Machine-learning estimates, not calculations

At the ML-estimated HSE06 level, the Zn-on-C substitution and S on the C sublattice on neighbouring sites in diamond (C) shows a defect-pair binding energy for S_C(+2) + Zn_C(-1) → S_C–Zn_C(+1) of 3.83 eV.
At the estimated HSE06 level, the Cr_i-Li_i pair in m-HfO2 shows a pair binding energy for a Fermi level at mid-gap of -0.09 eV.
According to ML-estimated HSE06, Li substituting for Sc with the Mg_Sc substitutional defect as its nearest neighbour in bixbyite Sc2O3 has a binding energy of the complex formed via Li_Sc(+1) + Mg_Sc(0) → Li_Sc–Mg_Sc(+1) of 0.89 eV.
According to ML-estimated HSE06, the Al_Ga-Co_i complex in InGaZnO4 [P2/m] (an ordered alloy) (remark: shallow levels aren't counted) has a +2/+1 transition level relative to the CBM (downward) of 1.04 eV.
At the ML-predicted r2SCAN level, Na_Ga with a neighbouring V_Ga in the -5 charge state in GaAs (zinc-blende) shows an activation energy for migration of 2.11 eV.
At the ML-predicted HSE06 level, Ga on B's site next to interstitial Cu in bulk hexagonal BN (remark: shallow levels aren't counted) shows an energy of the 0/-1 transition above the valence band top of 3.97 eV.
At the ML-HSE06 level, a complex of a P_Si substitution and an extra, interstitial chromium atom in silicon shows a E_B (neutral) of 0.16 eV.
According to ML-HSE06, Ca on Hf's site next to interstitial H in HfZrO4 [Pc] (an ordered alloy) has a binding energy, neutral complex from neutral partners of 4.37 eV.
According to ML-predicted HSE06, P on O's site next to interstitial K in quartz-type GeO2 (remark: shallow levels aren't counted) has a ε(+1/0) − E_V of 2.61 eV.
At the estimated hybrid DFT (HSE06) level, vanadium at an interstitial site neighboring a substitutional Se impurity at the P site in zincblende InP (remark: shallow levels aren't counted) shows a (+/0) level relative to the valence band maximum of 1.25 eV.
At the ML-predicted HSE06 level, the Ge interstitial in the +2 charge state in TiO2 [P42/mnm] (rutile) shows a rate-limiting migration barrier of 1.01 eV.
At the ML-estimated HSE06 level, P substituting for N as a nearest neighbour of substitutional Sc on the Si site in orthorhombic Si2N2O (remark: shallow levels aren't counted) shows a transition level above valence band (-1/-3) of 6.6 eV.
According to ML-predicted r2SCAN, interstitial Cr diffusion in CaF2 [Fm-3m] (fluorite-type, charge +2) has a migration energy of 1.89 eV.
According to surrogate HSE06, a vacancy on the W sublattice as a nearest neighbour of Be at an interstitial site in 2H-WS2 has a binding energy in the neutral charge state of 3.6 eV.
According to surrogate HSE06, the V_O defect in the first coordination shell of substitutional As on the Zr site in monoclinic ZrO2 (remark: shallow levels aren't counted) has a (+3/+1) level measured from the valence band maximum of 2.58 eV.
According to surrogate HSE06, substitutional Mo on the Ga sublattice beside substitutional Mg on the Ga sublattice in β-Ga2O3 [C2/m] has a binding energy (positive if they attract) (between neutral defects) of 2.84 eV.